# Surrogate-model predictions for possibly hypothetical materials (not simulated directly)

crystal; space group; system; theory; remark; result
V6O (vanadium oxide); Pmma; -; ML-r²SCAN; -; ΔE_f -0.67 eV/atom
CaGeN2(110) (I-42d) with a Ti2C(100) (Fd-3m) overlayer; -; -; ML-r²SCAN+rVV10; this method failed a lab check; ideal work of separation (W_sep) 2.97 J/m2
VGe2 (vanadium germanide); Pnnm; (010) slab; ML-PBEsol; -; surface energy σ 1.54 J/m2
ZrSc2UO8 (zirconium scandium uranium oxide); Cmmm; (112) slab, from the bulk band edges; ML-HSE06; -; ionization potential (IP) 7.85 eV